# Learned estimates of DFT results

| compound | space group | theory | hole effective mass m_h* [m0] |
|---|---|---|---|
| C26Rb30Co2V16O6 | No. 2 | ML-r2SCAN+rVV10 | 7 |
| calcium pentafluoroaluminate (CaAlF5) | No. 71 | ML-r2SCAN | 6 |
| Y9Sc3In4Se24 | Pc | ML-r2SCAN | 1.3 |
| samarium copper oxide (Sm2CuO4) | No. 138 | ML-r2SCAN+U | 0.9 |
| RbAl2F7 | P2/m | ML-r2SCAN | 12 |
| C6H15ClN4O2 | No. 1 | ML-r2SCAN+rVV10 | 10 |
| Nd3TaO7 | Cmcm | ML-r2SCAN | 1.9 |
| RbHfON | No. 29 | ML-r2SCAN | 2.4 |